Surrogate-model predictions

I4/mmm TiGa3(001) on Pnma GdScO3(100) by ML-estimated r2SCAN+rVV10 (remark: this method failed a lab check: work of separation) → ideal work of separation (W_sep) 1.58 J/m²
Pm-3m LaZn(110) on Cmcm CaAg(010) by ML-estimated r2SCAN+rVV10 → ideal work of separation (W_sep) 1.27 J/m²
cubic BeS (110) with a cubic CsPbF3 (110) overlayer by ML-estimated r2SCAN+rVV10 → ideal work of separation (W_sep) 0.9 J/m²
hexagonal CuI (11-20) with a hexagonal YGa2 (0001) overlayer by ML-estimated r2SCAN+rVV10 (remark: this method failed a lab check: work of separation) → ideal work of separation (W_sep) 1.56 J/m²